* RaIn4Te7 [Pc]: ML-r2SCAN meta-GGA bulk elastic modulus 18 GPa
* Ta2VN4 [I-4m2]: ML-r2SCAN meta-GGA bulk elastic modulus 281 GPa
* SnScVO4 [Pnma]: ML-r2SCAN+U bulk elastic modulus 123 GPa
* CrRu$_4$Ga$_3$ [No. 139]: ML-r2SCAN meta-GGA bulk elastic modulus 230 GPa
* ErWIn3 [Cmmm]: ML-r2SCAN meta-GGA bulk elastic modulus 89 GPa
* NaBa$_2$BiSe [No. 194]: ML-r2SCAN+rVV10 bulk elastic modulus 31 GPa
* NpPtPb [F-43m]: ML-DFT (PBEsol) bulk elastic modulus 104 GPa
* ThScTaNb$_4$C$_6$ [No. 160]: ML-r2SCAN meta-GGA bulk elastic modulus 237 GPa